Calculated results with some random noise added

We ran approximate HSE on P on the Se site adjacent to Ta on the W site (P_Se–Ta_W) in 2H-WSe₂ and found that its trap level Et − Ev (-/2-) is 0.53 eV.
When N on the O site adjacent to S on the O site (N_O–S_O) in wurtzite ZnO in P6₃mc, #186 is calculated with approximate HSE (remark: N_O–S_O can rearrange into a lower defect), the trap level Et − Ev (2+/+) is 0.93 eV.
We ran approximate HSE on N vacancy in Si2N2O in Cmc21 (remark: v_N can rearrange into a lower defect) and found that its trap level Et − Ev (-/2-) is 6.41 eV.
We ran approximate HSE on Mg on the Hf site adjacent to Zr on the Hf site (Mg_Hf–Zr_Hf) in m-HfO₂ and found that its trap level Et − Ev (0/2-) is 0.72 eV.
When Li on the Ga site adjacent to S on the N site (Li_Ga–S_N) in hexagonal GaN is calculated with approximate HSE, the trap level Et − Ev (+/0) is 0.15 eV.
When N on O's site next to interstitial H in monoclinic ZrO2 in P21/c is calculated with approximate HSE (remark: N_O–H_i(+5) may not be converged), the trap level Et − Ev (5+/2+) is 1.14 eV.
When C on O's site next to Ca on Al's site in α-Al2O3 in R-3c is calculated with approximate HSE (remark: C_O–Ca_Al(-3) has rearranged away from the named sites), the trap level Et − Ev (2-/3-) is 5.19 eV.
When a F monovacancy (V_F) in fluorite CaF₂ is calculated with approximate HSE, the trap level Et − Ev (+/0) is 7.78 eV.
We ran approximate HSE on C on the O site adjacent to Ge on the Si site (C_O–Ge_Si) in α-quartz SiO₂ (remark: C_O–Ge_Si can rearrange into a lower defect) and found that its trap level Et − Ev (0/-) is 5.27 eV.
When a substitutional S impurity (S_Si) in diamond cubic Si is calculated with approximate HSE, the trap level Et − Ev (+/0) is 0.91 eV.
We ran approximate HSE on the H interstitial adjacent to the H interstitial (Hᵢ–Hᵢ) in hexagonal BN (remark: H_i–H_i(+2) is lower with its parts further apart) and found that its trap level Et − Ev (2+/0) is 0.85 eV.
When Si on In's site next to interstitial F in bixbyite In2O3 in Ia-3 is calculated with approximate HSE (remark: the host may rearrange around Si_In–F_i(+1); Si_In–F_i(0) is lower with its parts further apart; Si_In–F_i can rearrange into a lower defect), the trap level Et − Ev (+/0) is 2.15 eV.
When Al on the Si site adjacent to Be on the Si site (Al_Si–Be_Si) in 4H-SiC in P6₃mc, #186 is calculated with approximate HSE (remark: Al_Si–Be_Si(+1) may not be converged; at or just beyond a band edge in HSE06), the trap level Et − Ev (+/0) is -0.67 eV.
When Cl on O's site next to interstitial H in β-Ga2O3 in C2/m is calculated with approximate HSE, the trap level Et − Ev (2+/0) is 4.2 eV.
When In on the Sn site adjacent to In on the Sn site (In_Sn–In_Sn) in tetragonal rutile SnO₂ is calculated with approximate HSE, the trap level Et − Ev (0/-) is 0.69 eV.
We ran approximate HSE on Mg on the Al site adjacent to a N monovacancy (Mg_Al–V_N) in wurtzite AlN and found that its trap level Et − Ev (-/2-) is 5.9 eV.
When W on Hf's site next to a vacancy of Hf in HfZrO4 in Pc (an ordered alloy) is calculated with approximate HSE (remark: W_Hf–v_Hf can rearrange into a lower defect; a level of W_Hf–v_Hf may be missing), the trap level Et − Ev (2-/3-) is 3.77 eV.
We ran approximate HSE on N on the O site adjacent to Si on the La site (N_O–Si_La) in hexagonal La₂O₃ in P3̄m1, #164 (remark: N_O–Si_La(+6) may not be converged; N_O–Si_La(+5) may not be converged) and found that its trap level Et − Ev (6+/5+) is 1.23 eV.
When a divacancy (V2) (V_Ge–V_Ge) in diamond-cubic Ge in Fd3̄m, #227 is calculated with approximate HSE, the trap level Et − Ev (2-/3-) is 0.03 eV.
When a substitutional S impurity adjacent to a substitutional Sn impurity (S_C–Sn_C) in cubic C in Fd3̄m, #227 is calculated with approximate HSE (remark: S_C–Sn_C(0) has rearranged away from the named sites; the host may rearrange around S_C–Sn_C(0); S_C–Sn_C(0) may not be converged), the trap level Et − Ev (+/0) is 2.47 eV.
When C on As's site next to a vacancy of As in cubic BAs in F-43m is calculated with approximate HSE (remark: C_As–v_As(-1) can rearrange into a lower defect; C_As–v_As(-2) can rearrange into a lower defect; at or just beyond a band edge in HSE06), the trap level Et − Ev (-/2-) is 1.44 eV.
When F on O's site next to a vacancy of Ge in rutile GeO2 in P42/mnm is calculated with approximate HSE (remark: F_O–v_Ge(+2) can rearrange into a lower defect; the host may rearrange around F_O–v_Ge(+2); a lower state of F_O–v_Ge(+2) may be missing; F_O–v_Ge(+1) can rearrange into a lower defect; the host may rearrange around F_O–v_Ge(+1); F_O–v_Ge can rearrange into a lower defect), the trap level Et − Ev (2+/+) is 1.09 eV.
When F on the O site adjacent to an O monovacancy (F_O–V_O) in zircon-type HfSiO₄ is calculated with approximate HSE, the trap level Et − Ev (3+/+) is 2.94 eV.
When C on the S site adjacent to Mo on the W site (C_S–Mo_W) in 2H-WS₂ is calculated with approximate HSE, the trap level Et − Ev (0/-) is 0.6 eV.